ML-r2SCAN with HSE06 band edges gives ScB2 on 4H-SiC(000-1) (remark: this method failed a lab check) a barrier height ΦBn of 0.75 eV.
ML-r2SCAN with HSE06 band edges gives CdZnTe₂(110) contacted by Ni₃B (remark: this method failed a lab check) a barrier height ΦBn of 0.50 eV.
ML-r2SCAN with HSE06 band edges predicts that AlN(0001) contacted by Zr₃Ir (remark: this method failed a lab check) has a barrier height ΦBn of 2.81 eV.
ML-r2SCAN with HSE06 band edges gives PdSn on AlN(000-1) (remark: this method failed a lab check) a barrier height ΦBn of 3.33 eV.
ML-r2SCAN with HSE06 band edges predicts that O-terminated diamond(111) contacted by YS (remark: this method failed a lab check) has a barrier height ΦBn of 4.20 eV.
ML-r2SCAN with HSE06 band edges gives Si(100) contacted by WB₂, with interfacial B (remark: this method failed a lab check) a barrier height ΦBn of 0.59 eV.
ML-r2SCAN with HSE06 band edges predicts that CdTe(001) contacted by YCu₂ (remark: this method failed a lab check) has a barrier height ΦBn of 0.11 eV.
ML-r2SCAN with HSE06 band edges gives ZnO(101̄0) contacted by ZrNi₂Ga (remark: this method failed a lab check) a barrier height ΦBn of -0.29 eV.
ML-r2SCAN with HSE06 band edges predicts that InGaAs₂(110) contacted by Pd₅In₃ (remark: this method failed a lab check) has a barrier height ΦBn of 0.02 eV.
ML-r2SCAN with HSE06 band edges gives SiGe(110) contacted by ZrH (remark: this method failed a lab check) a barrier height ΦBn of 0.57 eV.
ML-r2SCAN with HSE06 band edges predicts that 6H-SiC(0001) contacted by YAg (remark: this method failed a lab check) has a barrier height ΦBn of 1.07 eV.
ML-r2SCAN with HSE06 band edges gives GaN(101̄0) contacted by YCu₅ (remark: this method failed a lab check) a barrier height ΦBn of 0.92 eV.